Estimates for ideal, clean interfaces

* Fm-3m KBr (110) covered by I4/mmm TiGa3 (101): ML-predicted r²SCAN+rVV10 (remark: this method failed a lab check: work of separation) work of separation 0.48 J/m²
* Fm-3m HoS(100) on Fm-3m Co(100): ML-predicted r²SCAN+rVV10 work of separation 2.11 J/m²
* Pm-3m Fe4N (111) covered by Fm-3m Ir (111): ML-predicted r²SCAN+rVV10 work of separation 6.39 J/m²
* P4mm PbTiO3 (100) covered by Immm RbO (001): ML-predicted r²SCAN+rVV10 work of separation 0.46 J/m²
* R-3m PtTe (0001) covered by Pm-3m ScRh3 (110): ML-predicted r²SCAN+rVV10 work of separation 2.25 J/m²
* Fm-3m Ca (111) covered by Fddd TiSi2 (111): ML-predicted r²SCAN+rVV10 work of separation 2.01 J/m²
* P2/c ZnWO4 (110) covered by Cccm SrGa2Te4 (010): ML-predicted r²SCAN+rVV10 work of separation 0.83 J/m²
* Pnma Sr2Si(010) on R-3 Y6WO12(10-11): ML-predicted r²SCAN+rVV10 work of separation 1.73 J/m²
* Cmce Bi2TeO6 (010) covered by P4/mmm FePt (001): ML-predicted r²SCAN+rVV10 (remark: this method failed a lab check: work of separation) work of separation 2.74 J/m²
* I4/mcm V5Si3(100) on P42/mnm MgF2(100): ML-predicted r²SCAN+rVV10 (remark: this method failed a lab check: work of separation) work of separation 0.96 J/m²
* I4/m Nb21S8 (100) covered by Im-3m Li (100): ML-predicted r²SCAN+rVV10 work of separation 1.85 J/m²
* P2/c InNbO4 (010) covered by R-3c GaF3 (01-12): ML-predicted r²SCAN+rVV10 work of separation 1.2 J/m²